Surrogate-model predictions

Crystal	Symmetry	Case	Method	Remark	Result
bixbyite In2O3	-	defect pair of interstitial vanadium and interstitial Li	ML-estimated HSE06	-	complex binding energy (> 0 is attractive) for neutral pair from neutral constituents -0.14 eV
4H-SiC	-	nearest-neighbour configuration of an interstitial Fe atom and substitutional B on the Si site	surrogate HSE06	shallow levels aren't counted	energy of the 0/-1 transition above the valence band top 3 eV
monoclinic HfO2	-	complex of a B_Hf substitution and substitutional sulfur on the oxygen sublattice	ML-estimated HSE06	shallow levels aren't counted	+3/+1 thermodynamic level (from VBM) 2.32 eV
zinc-blende CdTe	-	Pt interstitial with charge 0	ML-predicted HSE06	-	diffusion barrier 0.69 eV
silicon	-	N at a site normally held by Si directly beside Y on the Si sublattice	estimated HSE06	shallow levels aren't counted	depth of the 0/-1 level below the CBM 0.12 eV
m-ZrO2	-	Sn_Zr substitution next to a Zr_i interstitial	ML-estimated HSE06	shallow levels aren't counted	+2/0 transition level relative to the CBM (downward) 1.41 eV
cubic diamond (C)	-	Mg occupying one C site paired with Cu occupying one C site at nearest-neighbour distance	ML-estimated HSE06	-	binding energy (positive if they attract) (Fermi level at mid-gap) 5.7 eV
wurtzite GaN	-	nearest-neighbor pair of molybdenum replacing a gallium atom and beryllium in place of one gallium atom	ML-estimated HSE06	shallow levels aren't counted	ε(0/-1) referenced to the valence band edge 2.95 eV
anatase TiO2	-	Al on Ti's site next to Si on O's site	ML-HSE06	shallow levels aren't counted	-1/-2 level below the conduction band minimum 0.28 eV
ZnTe	F-43m	Ge(i) [-2], zinc-blende	ML-estimated r2SCAN	-	migration barrier 0.88 eV
cubic BN	-	Sn on B's site next to Zr on B's site	ML-HSE06	-	binding energy of the pair in charge state 0 1.54 eV
bixbyite Sc2O3	-	Nb occupying one Sc site with an extra N atom between lattice sites as its nearest neighbour	estimated HSE06	-	charge-neutral pair binding energy 3.09 eV
HfZrO4	Pc	complex of Cu in place of one Zr atom and Ge on the Hf site, an ordered alloy	estimated HSE06	shallow levels aren't counted	(+2/+1) level measured from the valence band maximum 0.42 eV
alpha-Al2O3	R-3c	Ag at a site normally held by Al as a nearest neighbour of C occupying one Al site	ML-HSE06	shallow levels aren't counted	transition level above valence band (+3/+2) 0.12 eV
hexagonal La2O3	-	As on O's site next to interstitial Co	ML-HSE06	shallow levels aren't counted	transition level above valence band (+7/+5) 1.36 eV
LaAlO3	-	interstitial S atom with charge +2, rhombohedral	ML-estimated HSE06	-	migration barrier 1.98 eV
zinc-blende InP	-	nearest-neighbor pair of an extra, interstitial F atom and a Ga_P substitution	surrogate HSE06	shallow levels aren't counted	position of the +1/0 level above the VBM 0.47 eV
zincite (ZnO)	-	one Nb atom in place of a host Zn atom and Nb on the Zn sublattice on neighbouring sites	estimated HSE06	shallow levels aren't counted	E_C − ε(+4/+3) 1.26 eV
bixbyite Y2O3	-	single Mn interstitial directly beside the Ti_Y substitutional defect	ML-predicted HSE06	shallow levels aren't counted	E(0/-1) − E_VBM 4.91 eV
Cu₂O	#224	interstitial vanadium diffusion, cuprite, 3+ charge state	ML-estimated r²SCAN	-	migration barrier 0.76 eV
α-quartz SiO2	P3221	interstitial H atom and the Fe_i defect on neighbouring sites	surrogate HSE06	shallow levels aren't counted	E_C − ε(+2/+1) 5.46 eV
β-Si3N4	P63/m	As on the N site next to a Ge_Si substitution	ML-HSE06	-	defect-pair binding energy for As_N(+2) + Ge_Si(0) → As_N–Ge_Si(+2) 0.57 eV
rock-salt MgO	-	Ge_Mg substitutional defect next to a single Sr atom replacing Mg	ML-predicted HSE06	-	binding energy (attraction positive) for Ge_Mg(0) + Sr_Mg(0) → Ge_Mg–Sr_Mg(0) 0.21 eV
zinc-blende BAs	-	nearest-neighbor pair of a Si atom occupying an As site and Hf on the B site	surrogate HSE06	-	energy released by the reaction Hf_B(+1) + Si_As(-1) → Hf_B–Si_As(0) 0.59 eV